Every entry in this file is a machine-learned estimate of what the listed functional would return, not a calculated or measured result. Some random noise has been added.

Density functional theory with ML-estimated HSE06 hybrid DFT puts the pairing energy (neutral defects, > 0 is attractive) for a pair made of C at an interstitial site and Au replacing Ge (Cᵢ–Au_Ge) in zinc-blende Si₀.₅Ge₀.₅ (an ordered alloy) at about 1.3 eV.
Note that the ML-estimated r2SCAN meta-GGA relaxed work of separation for Ag (111) on α-MoB-structured MoB (112) with 7.8 chlorine atoms per square nanometre between them (remark: not checked against measurements) is about 0.3 J/m².
The relaxed work of separation (impurity left on the energetically preferred surface) obtained with ML-estimated r²SCAN+rVV10 for TaN (10-11) (ε-TaN type) covered first with an amount of silicon equivalent to 0.43 ML and then with Sb (0001) (remark: this method has passed no lab check, and failed one on pairs that react) is 1.1 J/m².
ML-estimated HSE06 hybrid DFT predicts the total vacancy-dopant binding energy for a monovacancy with one N and two Sb substituted in its first shell in elemental silicon (remark: all defects neutral) to be 5.1 eV.
The ML-estimated HSE06 hybrid DFT pair binding energy (neutral pair from neutral constituents, > 0 is attractive) for a substitutional Na impurity adjacent to Al at an interstitial site in silicon-I is about 4.6 eV.
The ML-estimated r2SCAN meta-GGA functional places the segregation energy (final minus initial energy as the dopant leaves the semiconductor interior for the best interface site) for tantalum at an interstitial site at the buried interface of Er (hcp)-covered Si (111) (remark: an idealized interface) at -1.0 eV.
Q: What is the ML-estimated HSE06 hybrid DFT pair binding strength (energy by which the neutral pair lies below its separate neutral constituents) for substitutional bromine on the Se site with the cobalt adatom as its nearest neighbour in single-layer WSe2? A: 2.4 eV.
The dopant segregation energy obtained with ML-estimated r2SCAN meta-GGA for interstitial nitrogen placed at the AuZn (relaxed from COD 1510322)-on-Si (110) interface (remark: an idealized interface) is -1.05 eV.
The ML-estimated HSE06 hybrid DFT result for the E_bind for neutral defects (> 0 is attractive) of the F_{i}-H_{Ge} complex in zinc-blende Si0.5Ge0.5 (an ordered alloy) is 2.3 eV.
Using ML-estimated HSE06 hybrid DFT, we find that the binding energy (positive if they attract) (between neutral defects) for a gallium substitutional on zinc next to a vanadium substitutional on zinc in ZnO is 0.3 eV.
We report the ML-estimated r2SCAN meta-GGA segregation energy (energy change on moving the dopant from inside the semiconductor to its most stable interface site) for one zirconium atom in an interstitial position in the interfacial region of a-Al0.6Nd0.4O1.5/Si (100) (remark: an idealized interface; a learned potential made the glass) as -0.03 eV.
For one silver atom adsorbed on the sheet paired with zinc occupying one Mo site at nearest-neighbour distance in single-layer MoS2, we find the ML-estimated HSE06 hybrid DFT binding energy (cost of moving the two defects far apart, all species neutral) to be 1.7 eV.
The short answer is that the ML-estimated r2SCAN meta-GGA segregation energy per atom (most stable interface position minus a position inside the semiconductor) for an interface between Al and Ge (111) containing an interstitial ruthenium atom (remark: an idealized interface) is about -3.6 eV.
For tellurium occupying one Ge site at the interface of Sr on Ge (111) (remark: an idealized interface), we find the ML-estimated r2SCAN meta-GGA bulk-to-interface transfer energy (dopant energy at the best interface site minus that in the semiconductor) to be about -1.92 eV.
The table lists the ML-estimated HSE06 hybrid DFT pairing energy (> 0 is attractive) for neutral pair from neutral constituents for a pair made of an interstitial Cu atom and an interstitial Ni atom in zinc-blende Si₀.₅Ge₀.₅ (compositionally ordered alloy) as about 0.7 eV.
The ML-estimated r²SCAN+rVV10 prediction for the relaxed work of adhesion of the Au (111)/Co-terminated FeSi-structured CoSi (111) interface with 5.0 atoms of carbon per square nanometre (remark: this method has passed no lab check, and failed one on pairs that react) is 2.0 J/m².
